Rough figures, taken from calculations and perturbed at random

- ZB gallium arsenide, pair made of silicon at the arsenic position and a gallium antisite on the arsenic site (Si_As–Ga_As): approximate HSE06 binding energy (positive if they attract) (Ga_As(+1) + Si_As(-1) → Ga_As–Si_As(0)) 0.49 eV
- GaSb in F-43m, H migration by the interstitial mechanism, zinc-blende, charge +1: approximate HSE06 migration barrier (in all three dimensions) 0.07 eV
- 3C-silicon carbide in F-43m, pair made of hydrogen at an interstitial site and boron at the silicon position (H_i–B_Si): approximate HSE06 binding energy (positive if they attract) (Fermi level at mid-gap) 2.12 eV
- Sc2O3 in Ia-3, Be migration by the vacancy mechanism, bixbyite, on Sc's site, paired with a vacancy of Sc, charge -4: approximate HSE06 (remark: The guest and the vacancy have formal charges of one sign, so they may repel, and be kept together only by the definition) migration barrier (in all three dimensions) 2.6 eV
- hafnium silicate in I41/amd, pair made of titanium at the hafnium position and phosphorus at the silicon position (Ti_Hf–P_Si): approximate HSE06 binding energy (positive if they attract) (P_Si(+1) + Ti_Hf(-1) → P_Si–Ti_Hf(0)) 0.43 eV
- wurtzite aluminum nitride, pair made of a nitrogen self-interstitial and a nitrogen self-interstitial (N_i–N_i): approximate HSE06 transition level above valence band (+2/+1) 1.71 eV
- bcc niobium, fluorine diffusing interstitially: approximate r2SCAN migration barrier (in all three dimensions) 0.36 eV
- hexagonal gallium nitride, pair made of cadmium at the gallium position and cadmium at the gallium position (Cd_Ga–Cd_Ga): approximate HSE06 transition level above valence band (0/-1) 0.24 eV